Neural-network predictions for possibly hypothetical materials:

crystal, symmetry, case, theory, remark, result
Li2Ga3SbO8, R-3m, -, ML-DFT-r2SCAN, -, formation energy -2.05 eV per atom
CaNi2Ti, P63/mmc, -, "ML-r2SCAN, quasi-harmonic to first order", -, mean linear thermal expansion at 300 K by r2SCAN 12.1 10⁻⁶/K
"SrTiO3–NaTaO3 heterointerface, pseudomorphic on SrHf0.25Ti0.75O3(001)", -, -, an ML model of a dielectric-dependent hybrid with spin–orbit coupling, this method failed a lab check, electron barrier from the first layer into the second 0.33 eV
Y2AlN (yttrium aluminum nitride), P6_3/mmc, (10-10) face, ML-RPBE, -, adsorption energy of N by RPBE -1.63 eV
In3Ga8Sb3N8, F-43m, "paired Ga-on-In and In-on-Ga antisites, charge: 0", ML-DFT-r2SCAN, -, energy to exchange two nearby atoms -0.02 eV
"a-H-N (45 at.% N, balance H, ρ = 2.074 g/cm³)", -, -, ML-r2SCAN+rVV10, a learned potential made the glass, formation energy -0.25 eV/atom
KSrGd2Y3O5F2Re4, Cm, -, ML-DFT-HSE06, -, formation energy -2.31 eV per atom
CoAl(110) in contact with B-terminated HfB2(0001), -, -, ML-r2SCAN+rVV10, this method failed a lab check, work of separation 4.61 J/m²
"β-(Al0.625Ga0.375)2O3–β-(In0.125Ga0.875)2O3 heterointerface, pseudomorphic on β-Ga2O3(−201)", -, -, an ML model of a dielectric-dependent hybrid with spin–orbit coupling, this method failed a lab check, electron barrier from the first layer into the second -1.08 eV
CsLa3Sc6PaN11, I-42d, -, ML-DFT-r2SCAN, -, bulk modulus 127 GPa
a-Ta0.96Nb0.04O2.5, -, -, ML-r2SCAN+rVV10, a learned potential made the glass, Young's modulus 91 GPa
TaNi3S4, P-43m, (100) surface, ML-RPBE, -, adsorption energy of H by RPBE 0.18 eV